Surrogate-model predictions

Zr₅Al₃C (101̄0)/LaScO₃ (001) by surrogate r2SCAN+rVV10 (remark: this method failed a lab check: work of separation) => W_sep 1.85 J/m²
Fm-3m CoSi2(110) on Fm-3m Pb(110) by surrogate r2SCAN+rVV10 => W_sep 1.67 J/m²
Hf (0001)/K₂SO₄ (001) by surrogate r2SCAN+rVV10 (remark: this method failed a lab check: work of separation) => W_sep 0.65 J/m²
SrAg₅ (0001)/Pt₂B (0001) by surrogate r2SCAN+rVV10 => W_sep 2.93 J/m²